Calculated results with some random noise added

| compound | symmetry | system | theory | (+3/+1) level measured from the valence band maximum [eV] |
|---|---|---|---|---|
| 4H-SiC | P63mc | F replacing a C atom | approximate HSE06 | 0.75 |